Task: estimate the ML-r2SCAN result for NaTl(NO₃)₂ (C2/c).
Answer: predicted least direct gap with spin-orbit coupling 3.63 eV

Task: estimate the ML-HSE06 result for Cs₃Li₂Cd₅Sb₅ (C2/m).
Answer: predicted least direct gap with spin-orbit coupling 0.66 eV

Task: estimate the ML-HSE06 result for BaZr₃O₄F₆ (Fm3̄m).
Answer: predicted least direct gap with spin-orbit coupling 6.41 eV

Task: estimate the ML-r2SCAN result for KNiAlF₆ (P3̄1c).
Answer: predicted least direct gap with spin-orbit coupling 4.37 eV

Task: estimate the ML-GW (G0W0@r2SCAN) result for SnTeO₃ (P2₁/m).
Answer: predicted least direct gap with spin-orbit coupling 3.60 eV

Q: What does ML-r2SCAN give for Sn6Ga10S21 (C2/m)?
A: The predicted least direct gap with spin-orbit coupling is 1.89 eV.

Task: estimate the ML-r2SCAN+rVV10 result for Rb₃Sc₃NpS₈ (R3̄m).
Answer: predicted least direct gap with spin-orbit coupling 1.26 eV

Task: estimate the ML-HSE06 result for CdGa₂Te₂Se₂ (C2).
Answer: predicted least direct gap with spin-orbit coupling 1.77 eV